Estimates for ideal, clean interfaces

ML-estimated r²SCAN+rVV10 predicts that Cmcm NbB(111) on Pnma Co2Si(001) has a work of interfacial separation of 4.5 J m⁻². ML-estimated r²SCAN+rVV10 gives HfB2(10-11) (P6/mmm) on V3S(100) (I-42m) a work of interfacial separation of 3.8 J m⁻². ML-estimated r²SCAN+rVV10 gives Fm-3m Ir(100) on Fd-3m LiGa(111) a work of interfacial separation of 3.5 J m⁻². ML-estimated r²SCAN+rVV10 predicts that PrHg(111) (Pm-3m) on HgIn(01-12) (R-3m) has a work of interfacial separation of 1.9 J m⁻². ML-estimated r²SCAN+rVV10 gives TiRu(100) (Pm-3m) on Co(0001) (P63/mmc) a work of interfacial separation of 4.7 J m⁻². ML-estimated r²SCAN+rVV10 gives NbPd3(001) (I4/mmm) on Pt2Si(100) (I4/mmm) a work of interfacial separation of 4.1 J m⁻². ML-estimated r²SCAN+rVV10 gives RbO(001) (Immm) on OsAs2(101) (Pnnm) a work of interfacial separation of 0.5 J m⁻². ML-estimated r²SCAN+rVV10 gives Fd-3m YIr2(110) on I4/mcm Mo2B(101) a work of interfacial separation of 5.7 J m⁻².